Surrogate-model predictions

| Compound | Theory | Remark | W_sep [J/m²] |
|---|---|---|---|
| orthorhombic Ir₃Si₄ (100) deposited on hexagonal Ru (101̄0) | ML-r2SCAN+rVV10 | - | 4.59 |
| cubic ErAuSn (110) deposited on trigonal SiO₂ (101̄1) | ML-r2SCAN+rVV10 | - | 2.7 |
| hexagonal MoC (101̄0) deposited on orthorhombic HfSi₂ (010) | ML-r2SCAN+rVV10 | - | 4.21 |
| hexagonal Zr₅Ge₃ (101̄0) deposited on hexagonal Zn (0001) | ML-r2SCAN+rVV10 | - | 2.84 |
| Fm-3m PaN(100) on P21/c HfO2(10-1) | ML-r2SCAN+rVV10 | this method failed a lab check: work of separation | 2.29 |
| orthorhombic LaLuO₃ (001) deposited on tetragonal SnF₄ (001) | ML-r2SCAN+rVV10 | - | 0.95 |
| R-3c LaCuO3(11-20) on F-43m SiGe(110) | ML-r2SCAN+rVV10 | this method failed a lab check: work of separation | 3.64 |
| hexagonal Zr (101̄0) deposited on tetragonal Mo₅Ge₃ (100) | ML-r2SCAN+rVV10 | - | 3.65 |
| tetragonal Nb₂₁S₈ (100) deposited on orthorhombic FeAl₆ (100) | ML-r2SCAN+rVV10 | - | 2.66 |
| monoclinic Pt₃Si (111̄) deposited on CrSi2-type NbGe₂ (101̄0) | ML-r2SCAN+rVV10 | - | 3.27 |
| rhombohedral Ti₅Al₂C₃ (0001) deposited on hexagonal SrIn₂P₂ (0001) | ML-r2SCAN+rVV10 | this method failed a lab check: work of separation | 3 |
| B2 HoHg (110) deposited on monoclinic Cu₂SiS₃ (010) | ML-r2SCAN+rVV10 | this method failed a lab check: work of separation | 2.01 |
| hexagonal ZrB₂ (0001) deposited on tetragonal Ta₃B₂ (100) | ML-r2SCAN+rVV10 | - | 5.47 |
| F-43m BP(110) on C2/m As2Te3(001) | ML-r2SCAN+rVV10 | - | 0.66 |
| bct In (101) deposited on cubic ZrC (100) | ML-r2SCAN+rVV10 | - | 1.52 |
| Ru (0001) in contact with trigonal boria-structured B₂O₃ (011̄1) | ML-r2SCAN+rVV10 | this method failed a lab check: a work of adhesion's change between two substrates | 0.55 |
| orthorhombic Ru₄Si₃ (010) deposited on 3C-Ag (111) | ML-r2SCAN+rVV10 | - | 2.49 |
| rutile-type IrO₂ (110) deposited on cubic Cs₂PtCl₆ (100) | ML-r2SCAN+rVV10 | this method failed a lab check: work of separation | 0.34 |
| hexagonal SrAg₅ (101̄0) deposited on wurtzite-derived Mg₂PN₃ (100) | ML-r2SCAN+rVV10 | this method failed a lab check: work of separation | 1.21 |
| P-6m2 LiPd(10-10) on P63/mmc AgAlO2(10-10) | ML-r2SCAN+rVV10 | this method failed a lab check: work of separation | 1.54 |
| tetragonal Ca₂ZnN₂ (001) deposited on tetragonal Cu₂ZnGeS₄ (001) | ML-r2SCAN+rVV10 | - | 1.27 |
| Fm-3m Co(111) on F-43m ScNiSb(110) | ML-r2SCAN+rVV10 | this method failed a lab check: work of separation | 2.9 |
| hexagonal Hf₅Ge₃ (0001) deposited on trigonal SrMg₂As₂ (0001) | ML-r2SCAN+rVV10 | this method failed a lab check: work of separation | 2.19 |
| orthorhombic Nb₃B₄ (001) deposited on rhombohedral CaPdF₆ (112̄0) | ML-r2SCAN+rVV10 | this method failed a lab check: work of separation | 5.01 |
| Pnma Ru2Si(100) on F-43m AlAs(110) | ML-r2SCAN+rVV10 | this method failed a lab check: work of separation | 2.88 |
| tetragonal Nb₄O₅ (201) deposited on GaSe (0001) (P6₃/mmc) | ML-r2SCAN+rVV10 | this method failed a lab check: work of separation | 0.46 |
| 6H SiC(10-10) on I4/mmm PbF4(001) | ML-r2SCAN+rVV10 | - | 3.51 |
| monoclinic LaTaO₄ (011) deposited on hexagonal ZnO (112̄0) | ML-r2SCAN+rVV10 | - | 0.87 |
| orthorhombic Zr₃AlN (021) deposited on scheelite-type CaWO₄ (001) | ML-r2SCAN+rVV10 | this method failed a lab check: work of separation | 1.69 |
| fcc Cu (111) deposited on trigonal MgCl₂ (0001) | ML-r2SCAN+rVV10 | this method failed a lab check: work of separation | 0.24 |
| monoclinic Pt₃Si (111̄) deposited on rhombohedral InBO₃ (101̄1) | ML-r2SCAN+rVV10 | this method failed a lab check: work of separation | 1.11 |
| rhombohedral LaAlO₃ (011̄2) deposited on rhombohedral KLaO₂ (101̄4) | ML-r2SCAN+rVV10 | - | 1.04 |